Surrogate-model predictions

The 1NN complex of substitutional Ag on the Hf site with substitutional Nb on the Hf site in polar orthorhombic HfO2 (space group Pca21) was studied in estimated HSE06 (remark: shallow levels aren't counted), where its transition level above valence band (-4/-5) equals 5.99 eV. The nearest-neighbour configuration of Zr substituting for Al and W on the Al sublattice in α-Al2O3 (space group R-3c) was studied in estimated HSE06 (remark: shallow levels aren't counted), where its -1/-2 charge-state transition energy above the VBM equals 7.14 eV.